Surrogate-model predictions

crystal & space group & system & theory & migration barrier [eV] \\
\hline
diamond-cubic Si & - & vacancy-mediated vanadium diffusion on the silicon sublattice, neutral charge state & ML-estimated DFT (r2SCAN) & 1.76 \\
zircon-type ZrSiO₄ & - & diffusion of interstitial tin, neutral charge state & ML-DFT (r2SCAN) & 0.4 \\
wurtzite GaN & - & diffusion of interstitial chromium, 2+ charge state & estimated DFT (r2SCAN) & 1.46 \\
SiC & F-43m & W migration by the interstitial mechanism, 3C, charge 0 & estimated DFT (r2SCAN) & 2.13 \\
corundum Al₂O₃ & - & Vac_Al-mediated W_Al diffusion, neutral charge state & ML-estimated DFT (r2SCAN) & 2.98 \\
bixbyite Sc₂O₃ & - & diffusion of interstitial calcium, 2+ charge state & surrogate DFT (r2SCAN) & 1.84 \\
fluorite-type CaF₂ & - & diffusion of interstitial cobalt, neutral charge state & estimated hybrid DFT (HSE06) & 1.16 \\
hexagonal La₂O₃ & - & diffusion of interstitial carbon, neutral charge state & ML-predicted DFT (r2SCAN) & 1.69 \\